Machine-learning estimates, not calculations

formula; space group; case; method; remark; result
Si; -; silicon-vacancy-assisted migration of silicon-site antimony, q=0; estimated DFT-r2SCAN; -; migration barrier 1.32 eV
InGaZnO4; P2/m; Ca on Ga's site next to K on Zn's site, an ordered alloy; ML-predicted DFT-HSE06; shallow levels aren't counted; (1-/2-) CTL above the VBM 1.17 eV
monoclinic ordered Hf0.5Zr0.5O2; Pc, no. 7; pair made of carbon replacing hafnium and silicon replacing hafnium, modeled as an ordered alloy; ML-predicted DFT-HSE06; shallow levels aren't counted; (2+/1+) CTL above the VBM 0.8 eV
4H-SiC; P63mc, no. 186; interstitial indium diffusion, q=+3; estimated DFT-HSE06; -; migration barrier 2.32 eV